Surrogate-model predictions

{"formula": "Os(0001) on top of monoclinic tungsten trioxide-structured WO3(−101)", "xc": "ML-r²SCAN+rVV10", "remark": "this method failed a lab check: a work of adhesion's change between two substrates", "interface separation energy [J m⁻²]": 0.92}
{"formula": "ZrSi2(010) [Cmcm] deposited on TiRu(111) [Pm-3m]", "xc": "ML-r²SCAN+rVV10", "work of separation per unit area [J m⁻²]": 5.15}
{"formula": "Ce(001) on top of fluorite-structured NiSi2(111)", "xc": "ML-r²SCAN+rVV10", "remark": "this method has passed no lab check, and failed one on pairs that react", "interface separation energy [J m⁻²]": 3.21}
{"formula": "CoSi(100) [P213] deposited on Ta2C(0001) [P-3m1]", "xc": "ML-r²SCAN+rVV10", "work of separation per unit area [J m⁻²]": 4.78}
{"formula": "Hf5Al3N(10-10) [P63/mcm] deposited on ScPt(110) [Pm-3m]", "xc": "ML-r²SCAN+rVV10", "work of separation per unit area [J m⁻²]": 3.31}
{"formula": "Al(001) on top of Ta-terminated ε-Fe2N-structured Ta2N(10−11)", "xc": "ML-r²SCAN+rVV10", "remark": "this method has passed no lab check, and failed one on pairs that react", "interface separation energy [J m⁻²]": 3.94}
{"formula": "Pbca ZnSb(010) on P4/nmm LaOCl(001)", "xc": "ML-r²SCAN+rVV10", "work of separation per unit area [J m⁻²]": 0.18}
{"formula": "MoTe2(0001) [P63/mmc] deposited on HfO2(110) [Fm-3m]", "xc": "ML-r²SCAN+rVV10", "work of separation per unit area [J m⁻²]": 0.44}
{"formula": "Pnma SrHfO3(010) on Pnma Li3PO4(101)", "xc": "ML-r²SCAN+rVV10", "work of separation per unit area [J m⁻²]": 1.35}
{"formula": "TiC(100) [Fm-3m] deposited on MoGe2(001) [Pnma]", "xc": "ML-r²SCAN+rVV10", "work of separation per unit area [J m⁻²]": 2.92}
{"formula": "I41/amd MoB(001) on Pnma TiB(001)", "xc": "ML-r²SCAN+rVV10", "work of separation per unit area [J m⁻²]": 5.61}
{"formula": "AuSn(0001) [P63/mmc] deposited on SrZnO2(001) [Pnma]", "xc": "ML-r²SCAN+rVV10", "remark": "this method failed a lab check: work of separation", "work of separation per unit area [J m⁻²]": 1.12}
{"formula": "LiF(100) [Fm-3m] deposited on AlO2H(100) [Pnma]", "xc": "ML-r²SCAN+rVV10", "work of separation per unit area [J m⁻²]": 0.39}
{"formula": "P63/mmc Ti3Al(0001) on Fm-3m AcH2(111)", "xc": "ML-r²SCAN+rVV10", "work of separation per unit area [J m⁻²]": 2.22}
{"formula": "Y(0001) on top of VSi-terminated A15-structured V3Si(001)", "xc": "ML-r²SCAN+rVV10", "remark": "this method has passed no lab check, and failed one on pairs that react", "interface separation energy [J m⁻²]": 3.31}
{"formula": "F-43m ScAuSn(110) on I-42d CuInTe2(110)", "xc": "ML-r²SCAN+rVV10", "work of separation per unit area [J m⁻²]": 1.65}